Task: estimate the ML-r²SCAN result for NiZr2 (No. 62).
Answer: plasma frequency ωp 2.5 eV

Task: estimate the ML-r²SCAN result for AlRu5Ti4 (No. 123).
Answer: plasma frequency ωp 4.3 eV

Q: What does ML-r²SCAN give for Au5Ir2La5 (No. 12)?
A: The plasma frequency ωp is 2.7 eV.

Q: What does ML-r²SCAN give for Te4TiP3N8 (No. 166)?
A: The plasma frequency ωp is 2.4 eV.

Task: estimate the ML-r²SCAN result for Zn5Pr6 (No. 139).
Answer: plasma frequency ωp 2.9 eV

Task: estimate the ML-r²SCAN+rVV10 result for PtMnTe4 (No. 12).
Answer: plasma frequency ωp 3.4 eV

Q: What does ML-r²SCAN give for Hg6Tl2Te (Fmmm)?
A: The plasma frequency ωp is 4.2 eV.

Task: estimate the ML-r²SCAN result for Mn10Ga5Co5N3O2 (P-3m1).
Answer: plasma frequency ωp 2.1 eV

Task: estimate the ML-r²SCAN result for WRh2Sb (No. 139).
Answer: plasma frequency ωp 4.9 eV

Task: estimate the ML-r²SCAN result for PbSc3N (No. 221).
Answer: intraband plasma energy at the r2SCAN level 3.7 eV

Task: estimate the ML-r²SCAN result for BiGa2Ru3 (No. 65).
Answer: plasma frequency ωp 5.2 eV

Q: What does ML-r²SCAN give for Ca2AlZn7Ag14 (I4/mmm)?
A: The plasma frequency ωp is 5.6 eV.